an ML model of a dielectric-dependent hybrid + SOC predicts that the β-Al₁.₂₅In₀.₅Ga₀.₂₅O₃/β-(Al₀.₂₅Ga₀.₇₅)₂O₃ heterojunction, coherently strained to (001)-oriented β-Al₀.₇₅Ga₁.₂₅O₃ (remark: this method failed a lab check) has an electron barrier from the first layer into the second of 0.02 eV.